Compound  Symmetry  Theory  Remark  Result
PdNb  P4/nmm  ML-r2SCAN  -  G 64 GPa
Rb2ReBr5Cl  P31  ML-r²SCAN+rVV10  -  CBM effective mass 3 m_e
TiO2 (112) [I41/amd] on trigonal SrMg2Bi2 (01-11), fit 3  -  ML-r²SCAN+rVV10 with HSE06 band edges  -  valence band lineup (TiO2 measured from SrMg2Bi2) -4.0 eV
Sm0.6Ga0.4O1.5 on GaAs  -  ML-r²SCAN with hybrid band edges  a learned potential made the glass; this method failed a lab check; 4f levels left out  conduction band lineup (Sm0.6Ga0.4O1.5 measured from GaAs) 1.3 eV